Rough figures, taken from calculations and perturbed at random

According to approximate HSE06, the La-on-Zr substitution directly beside Y occupying one Zr site in monoclinic ZrO2 has a binding energy of the -2 complex of -0.38 eV.
According to approximate HSE06, Si on C's site next to interstitial N in 4H-SiC in P63mc (remark: Si_C–N_i can rearrange into a lower defect; N_i can rearrange into a lower defect) has a charge-conserving binding energy for Si_C(0) + N_i(+1) → Si_C–N_i(+1) of 1.31 eV.
At the approximate HSE06 level, a vacancy of O next to a vacancy of O in hafnon (HfSiO4) shows a neutral binding energy of 0.38 eV.
At the approximate HSE06 level, a complex of calcium replacing a lanthanum atom and hafnium substituting for aluminum in rhombohedral LaAlO3 shows a charge-conserving binding energy for Ca_La(0) + Hf_Al(+1) → Ca_La–Hf_Al(+1) of 0.07 eV.
At the approximate HSE06 level, the 1NN complex of Se substituting for Si with the F interstitial in silicon shows a E_B (neutral) of 1.77 eV.
According to approximate HSE06, a vacancy left by a missing Mg atom immediately neighbouring a single Ti atom replacing Mg in rock-salt MgO has a binding energy with the Fermi level at the conduction band's bottom of 0.06 eV.
At the approximate HSE06 level, O at an interstitial site immediately neighbouring La substituting for Al in sapphire (Al2O3) shows a binding energy associated with La_Al(0) + O_i(+1) → La_Al–O_i(+1) of 1.26 eV.
At the approximate HSE06 level, a hydrogen interstitial beside cadmium at an indium site in zinc-blende InP shows an equilibrium binding energy at the conduction band's bottom of 0.63 eV.
According to approximate HSE06, a V_Ga vacancy beside an arsenic atom occupying a nitrogen site in wurtzite GaN (remark: As_N–v_Ga(0) can rearrange into a lower defect; As_N–v_Ga can rearrange into a lower defect) has a pair binding energy for a Fermi level at mid-gap of 3.43 eV.
At the approximate HSE06 level, substitutional S on the C sublattice next to substitutional Sn on the C sublattice in cubic diamond (C) (remark: S_C–Sn_C(-2) has rearranged away from the named sites; the host may rearrange around S_C–Sn_C(-2); S_C–Sn_C(-2) may not be converged) shows a binding energy for S_C(-1) + Sn_C(0) + e⁻ → S_C–Sn_C(-2) of 2.34 eV.
At the approximate HSE06 level, the first-neighbour pair formed by Sn substituting for Zn and Cl occupying one O site in wurtzite ZnO in P63mc shows a binding energy with the Fermi level at the valence band's top of -1.24 eV.
According to approximate HSE06, the O monovacancy immediately neighbouring the Li-on-Zn substitution in InGaZnO4 in P2/m (an ordered alloy) has a binding energy (positive if they attract) (Li_Zn(-1) + v_O(+2) → Li_Zn–v_O(+1)) of 0.59 eV.
At the approximate HSE06 level, Al substituting for Si adjacent to La occupying one Zr site in ZrSiO4 in I41/amd shows a fixed-charge binding energy for Al_Si(0) + La_Zr(-1) → Al_Si–La_Zr(-1) of 0.34 eV.
At the approximate HSE06 level, Ba on Hf's site next to F on O's site in monoclinic HfO2 in P21/c shows a binding energy of the pair in charge state -3 of 0.6 eV.
According to approximate HSE06, Si on Ga's site next to interstitial H in cubic GaAs has a E_B (neutral) of 2.36 eV.
According to approximate HSE06, S replacing a Ge atom beside Ga replacing a Ge atom in diamond-cubic Ge in Fd-3m has a binding energy (positive if they attract) (Fermi level at the conduction band's bottom) of 0.62 eV.
At the approximate HSE06 level, the nearest-neighbour pair of the O vacancy and Mg at a site normally held by In in bixbyite In2O3 shows a binding energy (positive if they attract) (Fermi level at the conduction band's bottom) of 1 eV.
At the approximate HSE06 level, a single Zn atom replacing Ga adjacent to Hf occupying one Ga site in β-Ga2O3 shows a stabilization energy of the pair in Hf_Ga(+1) + Zn_Ga(-1) → Hf_Ga–Zn_Ga(0) of 0.48 eV.
According to approximate HSE06, substitutional W on the Hf site adjacent to a single N atom replacing O in Hf0.5Zr0.5O2 in hafnia's polar orthorhombic form, with Hf and Zr in alternate (001) planes (remark: a level of N_O–W_Hf may be missing) has a neutral complex dissociation energy of 2.63 eV.
At the approximate HSE06 level, substitutional Na on the Sr site and Mg substituting for Ti side by side in tetragonal SrTiO3 (remark: sensitive to the host's soft mode; the perfect host can distort, which the reference lacks; the host may rearrange around Mg_Ti–Na_Sr(0); the host may rearrange around Mg_Ti(0)) shows a binding energy, neutral complex from neutral partners of 0.34 eV.
At the approximate HSE06 level, a V_Zn vacancy next to interstitial hydrogen in zinc-blende ZnTe shows a binding energy (attraction positive) for v_Zn(-1) + H_i(+1) → v_Zn–H_i(0) of 1.28 eV.
According to approximate HSE06, the V_Si defect adjacent to interstitial O in β-Si3N4 (remark: the host may rearrange around v_Si–O_i(-5); v_Si–O_i(-5) may not be converged; v_Si–O_i can rearrange into a lower defect; v_Si can rearrange into a lower defect; the host may rearrange around O_i(-2)) has an energy released by the reaction v_Si(-3) + O_i(-2) → v_Si–O_i(-5) of -0.86 eV.
At the approximate HSE06 level, one Cd atom in place of a host Ga atom in the first coordination shell of one Te atom in place of a host P atom in cubic GaP shows an energy lowering upon pairing, Cd_Ga(-1) + Te_P(+1) → Cd_Ga–Te_P(0) of 0.55 eV.
According to approximate HSE06, a complex of aluminum in place of one lanthanum atom and aluminum substituting for lanthanum in hexagonal La2O3 (remark: some electrons of Al_La–Al_La(-2) may be the host's own) has a binding energy evaluated at the conduction band's bottom of -0.2 eV.